Surrogate-model predictions

monoclinic HfO2, extra Be atom between lattice sites in the first coordination shell of substitutional Hf on the O site
functional: surrogate HSE06
remark: shallow levels aren't counted
transition level above valence band (-1/-2): 5.19 eV